Rough figures, taken from calculations and perturbed at random.

Using approximate r2SCAN, we find that the ΔE_seg (bulk Si → interface) for an interstitial bromine impurity at the film-substrate interface of Si0.75Ge0.25 on Si(110) (0.6×10¹⁴ per cm²) (remark: another sort of site lies lower; the alloy is an ordered stand-in) is about -0.1 eV.
Our approximate r2SCAN estimate of the interfacial segregation energy relative to bulk In0.25Ga0.75As for Sb_As at the In0.25Ga0.75As/GaAs(001) interface (0.78×10¹⁴ per cm²) is 0.00 eV.
We consider C substituting for Ge or Si at the Si0.5Ge0.5/Si(110) heterointerface (1.19×10¹⁴ per cm²) (remark: the alloy is an ordered stand-in), for which the approximate r2SCAN interfacial segregation energy relative to bulk Si0.5Ge0.5 is -0.11 eV.
Result for substitutional Mn on the Ga or In site at the In0.5Ga0.5P/GaAs(001) heterointerface (1.56×10¹⁴ per cm²), approximate r2SCAN level, interfacial segregation energy relative to bulk In0.5Ga0.5P: -0.1 eV.
For a system consisting of substitutional Sn on the Al or Ga site at the Al0.25Ga0.75N/GaN(0001) heterointerface (0.95×10¹⁴ per cm²), the approximate r2SCAN interfacial segregation energy relative to bulk Al0.25Ga0.75N is -0.03 eV.
Question: For an interstitial bromine impurity at the film-substrate interface of Si0.75Ge0.25 on Si(001) (0.84×10¹⁴ per cm²) (remark: the alloy is an ordered stand-in), what is the interfacial segregation energy relative to bulk Si0.75Ge0.25 in approximate r2SCAN? Answer: 0.0 eV.
Approximate HSE06 predicts the interfacial segregation energy relative to bulk Si0.5Ge0.5 for Sn in place of Ge or Si at the interface of Si0.5Ge0.5 on Ge(001) (1.55×10¹⁴ per cm²) (remark: the alloy is an ordered stand-in) to be about -0.07 eV.
Next is Cd_Al, Cd_Ga or Cd_In at the In0.5Al0.5As/In0.5Ga0.5As(001) interface (1.44×10¹⁴ per cm²), where approximate r2SCAN puts the interfacial segregation energy relative to bulk In0.5Al0.5As at about -0.03 eV.
With approximate r2SCAN, the ΔE_seg (bulk Si → interface) for Sb substituting for Ge or Si at the Si0.75Ge0.25/Si(110) heterointerface (1.19×10¹⁴ per cm²) (remark: the alloy is an ordered stand-in) is about 0.0 eV.
